Estimates, from a fitted model

For each compound: ML-estimated highest zone-center phonon frequency [THz]; ML-estimated linear thermal expansion coefficient [10⁻⁶ K⁻¹]; ML-estimated average atomic volume [Å³ per atom]
perovskite InCoO3 [Pnma, orthorhombic] 19.7 9.6 10.06
La3W(BrO2)3 22.8 13.6 17.25
Fe0.9Co0.1As2 10.4 10.4 15.23
RbSbWO6 29.7 7.3 15.06
RbLiF3 13.3 32.4 14.63
Cd0.93Ni0.07S 9.22 6.8 23.8
Sn0.95Ba0.05O2 23.5 4.3 12.17
VSnO4 24.6 6.6 10.86
tetragonal V3P [I-42m, tetragonal] 13.6 9.1 12.66
Ba4La3Nb2GaO15 22.6 10.6 15.30
Tb5C2I9 13.5 19.6 34.1
KLaPt2O8 22.4 13.1 14.49
PrAlH6 [R-3m] 50.1 12.3 9.52
cubic K2V3GaO8 [Fd-3m, cubic] 24.7 13.5 13.60
RbAgCrO4 27.1 25.2 17.35
F2 33.2 44.1 15.15
In0.44Ga0.56N 20.8 4.4 13.05
AgLuSe2 5.54 12.5 24.1
Sr3CsNbO6 22.5 13.4 16.98
Na2Co(WO4)2 27.5 14.9 12.00
KSeO4 28.4 38.1 16.32
SmSbO4 22.5 7.3 13.16
NaTe2O5 23.3 19.2 15.10
Tm2Si2Se7 14.6 10.1 25.8
hexagonal Ce4S3NCl3 [P6_3mc, hexagonal] 13.2 13.6 23.7
hexagonal MgYbSi4N7 [P6_3mc, hexagonal] 31.7 4.3 10.78
CoRb(SO4)2 37.2 16.5 13.77
Pb3Ge2S6 12.1 13.2 25.1
FeIn2O4 19.4 6.6 12.61
Sn3VO5F 23.9 14.7 15.79
As0.8Sb1.2O3 23.6 21.7 16.37
Rb2NaLa0.02In0.98F6 15.2 26.8 16.39